| Compound | Symmetry | Case | Theory | Result |
|---|---|---|---|---|
| C$_8$H$_2$Cl$_2$N$_2$O$_2$ | Pnma | - | ML-r2SCAN meta-GGA | stiffness matrix element C$_{11}$ 23 GPa |
| Cu1 Ga2 S3 Se1 Tl1 | P4/nmm | - | ML-r2SCAN + spin-orbit coupling | SOC-induced conduction-band spin splitting 0.0 meV |
| Bi2 Hf2 N1 Sc2 | I4/mmm | - | ML-r2SCAN meta-GGA | v$_l$ 3.67 km/s |
| Ba1 F1 O4 Re1 | C2/m | - | ML-r2SCAN meta-GGA | valence-band separation E$_{v1}$ − E$_{v2}$ within the VBM spin channel 0.008 eV |
| ZrC (zirconium carbide) | Fm-3m | neutral C vacancy defect (v$_{C}$), μ_C at the C-rich limit | ML-r2SCAN meta-GGA | total magnetic moment change ΔM 0.00 μB |
| Ag8 In8 Pt1 Rh3 | P6/mmm | - | ML-r2SCAN meta-GGA | lowest plasmon frequency 10.9 eV |
| MgZrN2 | P3m1 | - | ML-r2SCAN meta-GGA | maximum longitudinal piezoelectric stress coefficient 2.38 C/m² |
| SrAgZnGa2 | I-4m2 | - | ML-r2SCAN meta-GGA | bulk resistivity × electron mean free path 12.2 ×10⁻¹⁶ Ω m² |